Estimates, from a fitted model

# ML-estimated bulk modulus [GPa]; ML-estimated formation enthalpy [eV/at.]; ML-estimated melting temperature [K]; ML-estimated Young's modulus [GPa]; ML-estimated nanoindentation hardness [GPa]
SmPO3 | 110 -3.21 1586 118 6.9
Mg2.2Fe0.8O4 | 140 -2.44 1710 183 9.8
Y0.992La0.008V0.994P0.006O4 | 130 -3.20 2072 137 6.7
Na0.71Co0.97Zn0.03O2 | 90 -1.47 1375 112 5.8
Ba2Ir | 25 -0.20 1082 26.2 1.31
RbSbO2 | 26 -1.65 937 34.6 1.74
LuSiAu2 | 130 -0.67 1506 98 4.13
Fe4SiGe4 | 150 -0.16 1217 207 8.4
Tm0.85Nd0.15CoO3 | 210 -2.67 2055 261 14.5
NaAgMoH4O6 | 35 -1.33 630 32.5 1.62
Zr5Rh | 110 -0.36 1541 94 3.36
Zr0.82Ni2Sn2.18 | 130 -0.48 1435 154 6.6
CaSb | 42 -1.03 1491 58 2.15
Te3As4 | 42 -0.06 708 57 1.03
diphosphorus trisulfide (R-3m, no. 166) | 14 -0.23 586 27.4 0.64
Sb3.35As0.65 | 41 -0.02 799 61 0.86